A native Nd interstitial in Hf3NdF15 (space group P4122, no. 91) was studied in ML-hybrid DFT (HSE06) (remark: further charges may be stable; 4f levels left out), where its transition level above valence band (+1/0) equals 7.92 eV.

Ca on K's site in KMnW2O8 (space group C2/c) was studied in ML-hybrid DFT (HSE06) (remark: further charges may be stable), where its transition level above valence band (+1/0) equals 2.50 eV.

A K-site vacancy in Re2KO4F7 (space group P2/c, no. 13) was studied in ML-r²SCAN with HSE06 band edges (remark: further charges may be stable), where its transition level above valence band (+1/0) equals 0.93 eV.

Mn on Ge's site in Si2GeO6 (space group P21/c) was studied in ML-PBE0 (remark: further charges may be stable), where its transition level above valence band (+1/0) equals 0.82 eV.